Surrogate-model predictions

Crystal & Space group & System & Method & Remark & Result \\
\hline
ordered Hf$_{0.5}$Zr$_{0.5}$O$_{2}$ & Pc & P-vacancy pair (P$_{O}$–V$_{Zr}$), ordered alloy structure & ML-estimated HSE06 hybrid DFT & - & E$_{bind}$ ((P$_{O}$–V$_{Zr}$)$^{+1}$ formed from P$_{O}^{+5}$ + V$_{Zr}^{-4}$, positive if bound) 5.77 eV \\
Si2N2O & Cmc21 & Re migration by the interstitial mechanism, orthorhombic, charge +2 & surrogate HSE06 hybrid DFT & - & migration barrier 0.85 eV \\
monoclinic hafnium oxide & P2$_{1}$/c & Li-Sr pair (Li$_{Hf}$–Sr$_{Hf}$) & ML-predicted HSE06 hybrid DFT & - & E$_{bind}$ ((Li$_{Hf}$–Sr$_{Hf}$)$^{0}$ formed from Li$_{Hf}^{0}$ + Sr$_{Hf}^{0}$, positive if bound) 1.71 eV \\
InGaZnO4 & P2/m & Sb on In's site next to interstitial vanadium (V, which isn't a vacancy), an ordered alloy & ML-predicted HSE06 hybrid DFT & - & E$_{bind}$ ((Sb$_{In}$–vanadium$_{i}$)$^{+4}$ formed from Sb$_{In}^{+2}$ + vanadium$_{i}^{+2}$, positive if bound) -1.29 eV \\
4H-SiC & P63mc & S on Si's site next to Y on Si's site & ML-predicted HSE06 hybrid DFT & - & E$_{bind}$ ((S$_{Si}$–Y$_{Si}$)$^{-1}$ formed from S$_{Si}^{0}$ + Y$_{Si}^{-1}$, positive if bound) 0.59 eV \\
zinc-blende gallium arsenide & F$\bar{4}$3m & Ta diffusing interstitially, q=+2 & ML-predicted r2SCAN meta-GGA & - & migration barrier 1.78 eV \\
diamond-cubic Ge & Fd-3m & O on Ge's site next to interstitial Ni & surrogate HSE06 hybrid DFT & - & E$_{bind}$ ((O$_{Ge}$–Ni$_{i}$)$^{+1}$ formed from O$_{Ge}^{+1}$ + Ni$_{i}^{0}$, positive if bound) 0.61 eV \\
tetragonal tin monoxide & P4/nmm & Te diffusing interstitially, q=0 & estimated HSE06 hybrid DFT & - & migration barrier 0.66 eV \\
monoclinic zirconia & - & Ge-Lu pair (Ge$_{Zr}$–Lu$_{Zr}$) & estimated HSE06 hybrid DFT & shallow levels aren't counted & (-1/-3) CTL above the VBM 3.93 eV \\
α-Al2O3 & R-3c & N on O's site next to Ta on Al's site & surrogate HSE06 hybrid DFT & - & E$_{bind}$ ((N$_{O}$–Ta$_{Al}$)$^{-2}$ formed from N$_{O}^{-1}$ + Ta$_{Al}^{-1}$, positive if bound) -0.11 eV \\
diamond cubic silicon & Fd$\bar{3}$m & Ag-O pair (Ag$_{Si}$–O$_{i}$) & ML-estimated HSE06 hybrid DFT & - & E$_{bind}$ (Fermi energy at mid-gap, positive if bound) 0.5 eV \\
bixbyite indium oxide & Ia$\bar{3}$ & Cd-Zr pair (Cd$_{In}$–Zr$_{In}$) & surrogate HSE06 hybrid DFT & - & E$_{bind}$ ((Cd$_{In}$–Zr$_{In}$)$^{+1}$ formed from Cd$_{In}^{0}$ + Zr$_{In}^{+1}$, positive if bound) 0.23 eV \\
w-aluminum nitride & - & Sn-Ta pair (Sn$_{Al}$–Ta$_{Al}$) & ML-predicted HSE06 hybrid DFT & - & E$_{bind}$ (Fermi energy at the valence band edge, positive if bound) -1.05 eV \\
diamond-cubic carbon & Fd$\bar{3}$m & Ti diffusing interstitially, q=+1 & ML-predicted r2SCAN meta-GGA & - & migration barrier 2.14 eV \\
wurtzite gallium nitride & P6$_{3}$mc & vacancy-mediated K diffusion on the Ga sublattice, q=-5 & surrogate r2SCAN meta-GGA & - & migration barrier 2.45 eV \\
zinc-blende ZnS & F$\bar{4}$3m & Re diffusing interstitially, q=+3 & surrogate r2SCAN meta-GGA & - & migration barrier 1.27 eV \\
h-boron nitride & P6$_{3}$/mmc & La-vacancy pair (La$_{B}$–V$_{B}$) & ML-estimated HSE06 hybrid DFT & - & E$_{bind}$ ((La$_{B}$–V$_{B}$)$^{0}$ formed from La$_{B}^{0}$ + V$_{B}^{0}$, positive if bound) 4.34 eV \\
alpha-quartz silica & - & Ga-Mg pair (Ga$_{O}$–Mg$_{Si}$) & ML-predicted HSE06 hybrid DFT & - & E$_{bind}$ ((Ga$_{O}$–Mg$_{Si}$)$^{-1}$ formed from Ga$_{O}^{+1}$ + Mg$_{Si}^{-2}$, positive if bound) 3.55 eV \\
cubic scandium oxide & Ia$\bar{3}$ & N-Cu pair (N$_{O}$–Cu$_{i}$) & ML-predicted HSE06 hybrid DFT & - & E$_{bind}$ ((N$_{O}$–Cu$_{i}$)$^{+6}$ formed from N$_{O}^{+4}$ + Cu$_{i}^{+2}$, positive if bound) -1.74 eV \\
rutile tin dioxide & P4$_{2}$/mnm & Cl-Si pair (Cl$_{O}$–Si$_{Sn}$) & surrogate HSE06 hybrid DFT & - & E$_{bind}$ ((Cl$_{O}$–Si$_{Sn}$)$^{+1}$ formed from Cl$_{O}^{+1}$ + Si$_{Sn}^{0}$, positive if bound) 0.57 eV \\
rutile titanium dioxide & - & Se-Ta pair (Se$_{O}$–Ta$_{Ti}$) & estimated HSE06 hybrid DFT & shallow levels aren't counted & (+6/+5) CTL above the VBM 0.26 eV \\
β-silicon nitride & P6$_{3}$/m & Lu-Sn pair (Lu$_{Si}$–Sn$_{Si}$) & surrogate HSE06 hybrid DFT & - & E$_{bind}$ ((Lu$_{Si}$–Sn$_{Si}$)$^{-1}$ formed from Lu$_{Si}^{-1}$ + Sn$_{Si}^{0}$, positive if bound) -0.14 eV \\
zinc-blende ZnTe & F$\bar{4}$3m & Pd diffusing interstitially, q=+1 & ML-estimated HSE06 hybrid DFT & - & migration barrier 0.31 eV \\
zinc-blende GaP & F-43m & Li on Ga's site next to interstitial H & estimated HSE06 hybrid DFT & shallow levels aren't counted & (0/-1) CTL above the VBM 0.15 eV \\